GeS$_2$ (I$\bar{4}$2d), interstitial H (H$_{i}$), in the growth that favours it most by ML-r2SCAN with HSE06 band edges (remark: further charges may be stable) => defect formation energy E^f for a mid-gap Fermi level 1.37 eV
amorphous Hf34Al24W23Si19 oxide by ML-r2SCAN+rVV10 (remark: a learned potential made the glass) => formation energy per atom (E$_{form}$) -3.01 eV atom⁻¹
ScIr$_2$ on a Ge(100) substrate by ML-r2SCAN => interface energy 0.31 J/m²
calcium tin oxide (CaSnO$_4$) (Pbcn), (001) surface plane, from the bulk band edges by ML-HSE06 => ionisation energy 7.85 eV